According to ML-r2SCAN with hybrid band edges, a-Zr0.6Zn0.4O1.6 deposited on 1L-WS2 (remark: a learned potential made the glass; this method failed a lab check) has a conduction band offset (Zr0.6Zn0.4O1.6 relative to WS2) of 1.63 eV. According to ML-DFT-r2SCAN, Mo3Rh on amorphous SiO2 (remark: a learned potential made the glass; this method failed a lab check) has an eWF of 4.20 eV. At the ML-r2SCAN+rVV10 level, the (211) face of tetragonal BeGeAs2 (#122) shows an E_surf of 1.16 J m⁻². At the ML-r2SCAN with HSE06 band edges level, Au5Sn on AlN(000-1) (remark: this method failed a lab check) shows an n-type barrier height of 3.39 eV. At the ML-DFT-r2SCAN level, a neutral vacant nitrogen site in tetragonal CaCoN (#131) (N-rich) shows a formation enthalpy of 3.78 eV. At the ML-DFT-HSE06 level, orthorhombic CsPbF5 (#74) shows an estimated energy band gap of 4.93 eV. According to ML-r2SCAN with HSE06 band edges, Si on Ga's site in Ga3AlAs4 (P-43m) (in the growth that favours it most) (remark: further charges may be stable) has an E_form (E_F at midgap) of 0.38 eV. At the ML-r2SCAN+rVV10 level, amorphous Ta62Al20La18 oxide (remark: a learned potential made the glass) shows an energy of formation of -3.21 eV/atom. According to ML-r2SCAN with HSE06's shift, a-AlSrOxNy (Al:Sr = 73:27, O:N = 87:13) (remark: a learned potential made the glass; this method failed a lab check) has an estimated Tauc gap of 4.62 eV. At the ML-r2SCAN+D3 level, amorphous As27Ga7Te66 (remark: a learned potential made the glass) shows an estimated electronic gap not counting tail states of 0.96 eV. According to ML-DFT-r2SCAN, monoclinic In7Ga3Sn2 (#10) has an estimated energy band gap of 0.00 eV. According to ML-DFT-r2SCAN, the (310) face of cubic CuAl4BSe8 (#216) has an E_surf of 0.32 J m⁻². According to ML-r2SCAN with HSE06 band edges, nitrogen replacing selenium in tetragonal Cu2BeSnSe4 (#82) (remark: further charges may be stable) has a (−/0) level relative to the valence band maximum of 0.06 eV. According to an ML model of the study of a defect (r2SCAN+rVV10, against HSE06's band edges), carbon replacing arsenic in monoclinic BiAsTe3 (#11) (remark: further charges may be stable) has an energy of formation of the defect with the Fermi energy at the gap centre, in the growth limit that favours it of 2.84 eV. At the ML-DD-RSH-CAM level, a vacant oxygen site in orthorhombic MgMo2O5 (#63) (remark: further charges may be stable) shows a (−/0) level relative to the valence band maximum of 2.70 eV. At the ML-r2SCAN with HSE06's shift level, a-HfLaOxNy (Hf:La = 66:34, O:N = 61:39) (remark: a learned potential made the glass; this method failed a lab check) shows an estimated Tauc gap of 3.37 eV.